Calculated results with some random noise added

β-Ga2O3, S interstitial [0] by approximate r2SCAN => long-range migration barrier (along [0 1 0]) 0.23 eV
β-Si3N4, silicon substituting for nitrogen paired with a missing nitrogen atom by approximate HSE06 => fixed-charge binding energy for Si_N(-1) + v_N(-1) → Si_N–v_N(-2) 1.83 eV
2H-MoS2, Se_S-Ti_Mo complex by approximate HSE06 => ε(-1/-2) − E_V 0.59 eV
2H-AlN, C occupying one N site in the first coordination shell of substitutional Ti on the Al site by approximate HSE06 => Fermi-level-dependent binding energy at the conduction band's bottom -0.15 eV